# ML estimates for possibly hypothetical materials (not calculations)

We ran ML-r2SCAN+U shifted to the HSE06 gap on orthorhombic CoCu2GdSr2O7 [Ima2, No. 46] and found that its refractive index nc at 589 nm is 2.53. We ran ML-r2SCAN on orthorhombic Al3VHf2 [Cmcm, No. 63] and found that its FM stabilisation energy against the most favourable competing order is -108 meV per magnetic atom.